Estimates, from a fitted model

# ML-estimated band gap [eV]; ML-estimated highest phonon frequency [cm⁻¹]; ML-estimated energy of formation [eV/atom]; ML-estimated bulk modulus [GPa]; ML-estimated atomic volume [Å³ per atom]
Ba2.98Sr0.02P3ClO10 is 6.98 1120 -3.09 62 16.5
Y2TiNiO6 is 2.50 710 -3.21 172 11.3
AgBeAsS3 is 2.19 550 -0.47 40.7 19.3
orthorhombic SnS0.58Se0.42 (Pnma) is 0.98 260 -0.50 36.6 25
Li0.61Al0.39Zn0.8Ge1.2N3 (P63mc) is 3.46 864 -0.59 152 11.1
Ce2SnS4Se is 1.44 316 -1.72 67 24
Co0.9Mn2.1S4 is 0.98 365 -0.78 66 17.1
Ba2ZrSi2O8 is 5.98 1011 -3.47 90 14.9
Sb2S0.95Se2.05 is 1.25 269 -0.27 30.5 26
Ag0.96K0.04Ta3O8 is 3.62 894 -2.74 197 11.7
MnRuS0.06O3.94 is 0.51 768 -1.52 195 10.4
Dy3Al0.485Ga0.015SiS7 is 2.59 557 -1.86 74 21
Ca2GeS4 is 2.96 422 -1.60 44.4 25
Ti0.97Te0.03O2 is 3.14 838 -3.21 197 10.9
Sr2Gd15Te21AsO2 is 1.19 251 -1.83 54 30
La1.92Al0.08Ti4O11 is 3.52 869 -3.49 146 12.2
Rb2SnFBr5 is 2.97 328 -1.65 12.5 32
Hg(NaS)2 is 2.53 331 -0.88 26.2 24
CaMn0.02Zn1.98Sb2 is 0.23 201 -0.52 50 26
EuFe0.46Cr0.54O3 is 1.63 667 -2.81 168 11.5
Mn0.4Zn0.6As2 is 0.90 279 -0.24 61 21
NiAu2O4 is 1.74 655 -0.46 117 11.9
Rb3Er5SO8 is 4.30 619 -3.23 91 17.4
SmMgAsO is 2.00 441 -2.28 85 18.8